Learned estimates of DFT results for materials that may not exist:

ML-r²SCAN run on monoclinic BaGaLiMgN₄Si (P2/m, no. 10) finished: G-modulus = 73 GPa
ML-r²SCAN run on MgBeBr4 (P21/c) finished: G-modulus = 7.1 GPa
ML-r²SCAN+U+rVV10 run on monoclinic Co(H₂PC₄)₂·2H₂O (P2₁/c, no. 14) finished: G-modulus = 7.0 GPa
ML-r²SCAN run on tetragonal ordered SrTe₀.₂S₀.₈ (I4/mmm, no. 139) finished: G-modulus = 31.3 GPa
ML-r²SCAN+rVV10 run on monoclinic CuH₄I₂NSi₅ (P2₁/c, no. 14) finished: G-modulus = 7.4 GPa
ML-r²SCAN run on Fe3O (P63/mmc) finished: G-modulus = 54 GPa
ML-r²SCAN+rVV10 run on RuCd3Zn4Sn8Sb16 (I-4) finished: G-modulus = 20.7 GPa
ML-r²SCAN run on monoclinic Ir₂PdPt₂Zn₂Zr (Cm, no. 8) finished: G-modulus = 78 GPa